crystal; functional; remark; εs
melt-quenched amorphous Nb₃₄Ga₉Se₄₆Te₁₁; ML-DFT-r2SCAN; a learned potential made the glass; 18
melt-quenched amorphous Ge₃₈Sb₉S₅₃; ML-DFT-r2SCAN; a learned potential made the glass; 16
melt-quenched amorphous 44.1HfO₂-42.9TeO₂-13Al₂O₃ (mol%); ML-DFT-r2SCAN; a learned potential made the glass; 15
melt-quenched amorphous 71SiO₂-16.8Li₂O-12.3B₂O₃ (mol%); ML-DFT-r2SCAN; a learned potential made the glass; 4.9
amorphous Sn36Zn32Ga26Nb6 oxide; ML-DFT-r2SCAN; a learned potential made the glass; 14
amorphous Zn47W19In18Ba16 oxide; ML-DFT-r2SCAN; a learned potential made the glass; 14
amorphous Mg82Fe18 oxide; ML-DFT-r2SCAN; a learned potential made the glass; 11
melt-quenched amorphous Cu₂₂Ge₁₀S₃₄Se₃₄; ML-DFT-r2SCAN; a learned potential made the glass; 11
amorphous C61B33P6 oxide; ML-DFT-r2SCAN; a learned potential made the glass; 4.4
melt-quenched amorphous As₅₁Se₂₇Te₂₂; ML-DFT-r2SCAN; a learned potential made the glass; 16
amorphous La37Si34Bi17Sr12 oxide; ML-DFT-r2SCAN; a learned potential made the glass; 16
melt-quenched amorphous Si₇₇Ti₁₆O₇ (density 2.502 g/cm³); ML-DFT-r2SCAN; a learned potential made the glass; 19